Estimates, from a fitted model

# ML-estimated smallest direct gap [eV]; ML-estimated volume per atom V₀ [Å³ per atom]; ML-estimated energy gap [electron volts]
Eu3Ag2Sn2Te8 (#220) 1.24, 32, 1.0
Sr2ZrCu2S5 1.35, 21, 1.5
InCoTeO6 3.00, 11.1, 2.3
Br10H30Ir2N10Pt 2.80, 12.9, 2.2
EuLiSe3Y 1.79, 25, 2.0
K4TiSe4 2.81, 33, 2.3
Si0.32Ge0.68 1.49, 22, 1.0
Li2Eu3Sn2O8 2.12, 13.3, 2.2
SrDyAgSe3 2.40, 25, 2.1
(CH3OH3)3Bi2S9 2.92, 13.5, 2.4
Mg5HfB2O10 6.14, 10.0, 5.8
H5PbC2SeN6Cl 3.47, 12.6, 2.9
K2PdN2 1.87, 19.8, 1.1
Cs2Ba2PdCl8 3.38, 33, 2.6
K27BaSm3Te19 2.55, 41, 2.4
GaCdAsTe 1.19, 28, 1.1
LiSb(TaSe3)2 0.78, 23, 0.67
Co0.0558Ni0.8742O2 1.17, 10.5, 0.9
Pnma SrYLiSe3 3.00, 25, 2.9
YGaO2 2.50, 15.0, 2.2
B6Sb 3.05, 10.1, 2.9
B2Se3 2.69, 22, 2.3
Sn2GeSe4 1.23, 27, 1.2
La3NbAlS7 1.48, 23, 1.3
Ga0.03Sn0.97Se 0.96, 27, 0.9
Sn0.73In0.27S 1.46, 24, 1.2
CsRbMnGeP2 1.34, 29, 1.2
Eu3Si2O7 2.52, 14.4, 2.7
Tl2C2O3 2.74, 17.3, 2.6
AgO3 1.44, 13.1, 1.7
K2Ta4O11 4.48, 14.0, 3.9
Zn2Os2O7 0.26, 10.9, 0.17